Surrogate-model predictions

surrogate r2SCAN+rVV10 run on I-42d CuAlTe2(001) on Fd-3m ZnGa2O4(100) finished: work of separation = 2.36 J/m2
surrogate r2SCAN+rVV10 run on PdGa (111) on Dy (0001) finished: work of separation = 3.51 J/m2
surrogate r2SCAN+rVV10 run on IrSi (011) on RbHoSe2 (0001) (remark: this method failed a lab check: work of separation) finished: work of separation = 0.34 J/m2
surrogate r2SCAN+rVV10 run on YZn (110) on ScSi (010) finished: work of separation = 2.03 J/m2
surrogate r2SCAN+rVV10 run on ThOTe (001) on tetragonal GeO2 (100) finished: work of separation = 0.25 J/m2
surrogate r2SCAN+rVV10 run on Fm-3m Ag(111) on R-3c AlF3(0001) (remark: this method failed a lab check: work of separation) finished: work of separation = 0.23 J/m2
surrogate r2SCAN+rVV10 run on TiAlN2 (001) [rock salt (100)] on ZnSb (010) (remark: this method failed a lab check: work of separation) finished: work of separation = 1.22 J/m2
surrogate r2SCAN+rVV10 run on P42/mnm MoO2(101) on C2/c Ta6S(001) finished: work of separation = 3.86 J/m2
surrogate r2SCAN+rVV10 run on RuAl(110) on Ta-ended Ta2AlC(0001) (211 MAX structure) (remark: this method has passed no lab check, and failed one on pairs that react) finished: work of separation = 5.25 J/m2
surrogate r2SCAN+rVV10 run on Fm-3m HgPo(100) on Cmmm Ta5B6(111) finished: work of separation = 2.11 J/m2
surrogate r2SCAN+rVV10 run on Pt3Ge2 (100) on Ca (111) finished: work of separation = 3.2 J/m2
surrogate r2SCAN+rVV10 run on Y2C3 (100) on CuAu (001) finished: work of separation = 2.61 J/m2